Estimates, from a fitted model

Columns: ML-estimated Debye temperature θ_D [kelvins]; ML-estimated bulk modulus K [GPa]; ML-estimated volume per atom [Å³ per atom]; ML-estimated thermal conductivity [W m⁻¹ K⁻¹]; ML-estimated T_m [kelvins]
Sr5Ga4Bi5, 172 38 31.5 1.20 1132
NiGeIr, 281 220 13.06 4.95 1397
tetragonal SnBaP [P4/nmm], 218 41 31.2 9.4 1371
SrSiNi3, 307 90 15.69 19.9 1403
Ta3Ag3C, 266 190 15.69 11.3 1756
Sc12Dy, 318 55 25.4 11.7 1653
Zr0.96Ge0.04As1.4Se0.5, 353 110 19.58 3.40 1707
Nb5Ge6, 432 170 16.61 9.6 1831
Cd2Si, 273 63 21.9 7.4 854
SrSi3, 414 60 20.6 10.3 1228
TaMgSe2, 288 90 19.05 2.80 1748
NiTa3, 295 230 16.24 10.5 2194
Cr0.97Fe1.03As, 387 130 13.03 4.55 1391
Pb3AgF5, 184 47 17.73 0.77 829
Fe1.19Rh0.81, 361 180 13.23 51 1669
CeTeAs, 237 65 27.3 1.46 1777